1. I6 Tl3 Y1 [C2]: ML-r2SCAN+rVV10 bulk modulus 14 GPa